Within ML-r2SCAN+rVV10 with HSE06 band edges, the α-W(110)/orthorhombic CsS(011) interface (remark: this method failed a lab check) is found to have a φBn of 2.34 eV.
the trigonal Ta2C(0001)/monoclinic B4C(010) interface was studied in ML-r2SCAN+rVV10 with HSE06 band edges (remark: this method failed a lab check), where its φBn equals 2.35 eV.
the cubic SrHg(110)/hexagonal GaN(10-10) interface was studied in ML-r2SCAN+rVV10 with HSE06 band edges (remark: this method failed a lab check), where its φBn equals 1.27 eV.
Within ML-r2SCAN+rVV10 with HSE06 band edges, the face-centered cubic Pt(110)/1:2 ordered perovskite Ba3MgNb2O9(11-20) interface (remark: this method failed a lab check) is found to have a φBn of 1.41 eV.
Within ML-r2SCAN+rVV10 with HSE06 band edges, the orthorhombic MoGe2(001)/MgCdTe2(100) (P-4m2) [zincblende (110)] interface (remark: this method failed a lab check) is found to have a φBn of 0.76 eV.
the trigonal PtSe2(0001)/tetragonal Nd2O2Te(103) interface was studied in ML-r2SCAN+rVV10 with HSE06 band edges (remark: this method failed a lab check; 4f levels left out), where its φBn equals 1.90 eV.
Within ML-r2SCAN+rVV10 with HSE06 band edges, the monoclinic Pd7Se2(10-1)/cubic SrTiO3(100) interface (remark: this method failed a lab check) is found to have a φBn of 0.72 eV.
Pm-3m TmTl(100) on Cmc21 Ca3Ti2O7(100) was studied in ML-r2SCAN+rVV10 with HSE06 band edges (remark: this method failed a lab check; 4f levels left out), where its φBn equals 0.13 eV.
Within ML-r2SCAN+rVV10 with HSE06 band edges, the tetragonal PdHg(101)/tetragonal SnO2(110) interface (remark: this method failed a lab check) is found to have a φBn of -0.11 eV.
the hexagonal SrAg5(10-10)/trigonal BaMg2P2(10-11) interface was studied in ML-r2SCAN+rVV10 with HSE06 band edges (remark: this method failed a lab check), where its φBn equals 0.47 eV.
Within ML-r2SCAN+rVV10 with HSE06 band edges, Fm-3m Ag(100) on R-3m RbLaS2(0001) (remark: this method failed a lab check) is found to have a φBn of 3.05 eV.
Pnma IrSi(010) on F-43m AlP(110) was studied in ML-r2SCAN+rVV10 with HSE06 band edges (remark: this method failed a lab check), where its φBn equals 0.81 eV.
the monoclinic NbAs2(20-1)/orthorhombic MgGeN2(100) interface was studied in ML-r2SCAN+rVV10 with HSE06 band edges (remark: this method failed a lab check), where its φBn equals 1.83 eV.
the orthorhombic CoB(001)/cubic Tl2PtCl6(111) interface was studied in ML-r2SCAN+rVV10 with HSE06 band edges (remark: this method failed a lab check), where its φBn equals 0.40 eV.
the tetragonal ZrS(001)/orthorhombic Si2N2O(010) interface was studied in ML-r2SCAN+rVV10 with HSE06 band edges (remark: this method failed a lab check), where its φBn equals 3.78 eV.
the hexagonal Re(10-11)/cubic perovskite KMgH3(110) interface was studied in ML-r2SCAN+rVV10 with HSE06 band edges (remark: this method failed a lab check), where its φBn equals 0.57 eV.
the Fe2P-type Pd2Si(10-10)/orthorhombic CaZrO3(010) interface was studied in ML-r2SCAN+rVV10 with HSE06 band edges (remark: this method failed a lab check), where its φBn equals 1.99 eV.
Within ML-r2SCAN+rVV10 with HSE06 band edges, Fm-3m ScSb(100) on Fm-3m SnF3(100) (remark: this method failed a lab check) is found to have a φBn of 0.67 eV.
the body-centered cubic Nb(110)/cubic PbS(100) interface was studied in ML-r2SCAN+rVV10 with HSE06 band edges (remark: this method failed a lab check), where its φBn equals 0.06 eV.
Within ML-r2SCAN+rVV10 with HSE06 band edges, Pnma Co2Si(101) on I-42d AgInS2(101) (remark: this method failed a lab check) is found to have a φBn of 0.19 eV.
Within ML-r2SCAN+rVV10 with HSE06 band edges, the A15 Cr3Si(100)/trigonal La2O3(01-11) interface (remark: this method failed a lab check) is found to have a φBn of 1.55 eV.
Within ML-r2SCAN+rVV10 with HSE06 band edges, the antifluorite Rh2P(100)/cubic GaN(111)A interface (remark: this method failed a lab check) is found to have a φBn of 1.21 eV.
Within ML-r2SCAN+rVV10 with HSE06 band edges, the rhombohedral Ni3S2(01-12)/rhombohedral CaGa2As2(10-14) interface (remark: this method failed a lab check) is found to have a φBn of 0.89 eV.
Within ML-r2SCAN+rVV10 with HSE06 band edges, the hexagonal TaB2(10-12)/cubic ZrO2(111) interface (remark: this method failed a lab check) is found to have a φBn of 1.18 eV.